crystal	space group	theory	resistivity times mean free path [×10⁻¹⁶ Ω m²]
YSc5Si2Te6	P1	ML-r2SCAN meta-GGA	98
Ca6Al12Ag3Au4 intermetallic	P63/mmc	ML-r2SCAN meta-GGA	30
Mg2RhBa intermetallic	Cmcm	ML-r2SCAN meta-GGA	20
Cs4Ba4Si2Sb	R-3m	ML-r2SCAN meta-GGA	135
Mg2Au4ZnSn intermetallic	R-3m	ML-r2SCAN meta-GGA	12
As3Co3Ge3NiPd2	P1	ML-r2SCAN meta-GGA	23
LaIrAs (lanthanum iridium arsenide)	P63/mmc	ML-r2SCAN meta-GGA	12
Al4As18Pt6Rh15Zn5	C2/m	ML-r2SCAN meta-GGA	30